{"compound": "tetragonal Ba4As2O(110)/rhombohedral SbI3(0001) junction", "method": "ML-r2SCAN+rVV10", "remark": "this method failed a lab check", "work of interfacial separation [J/m^2]": 0.4}
{"compound": "tetragonal LuPO4(100)/SnSe(010) [Cmcm] junction", "method": "ML-r2SCAN+rVV10", "remark": "this method failed a lab check", "work of interfacial separation [J/m^2]": 0.4}